Estimates for ideal, clean interfaces

P6₃/mmc MnAs(101̄0) covered by P6₃/mmc Co(0001); ML-estimated r²SCAN+rVV10; separation work: 2.5 J/m²
P4₂/mnm Ti₂N(210) covered by P6₃/mmc Hf(101̄1); ML-estimated r²SCAN+rVV10; separation work: 4 J/m²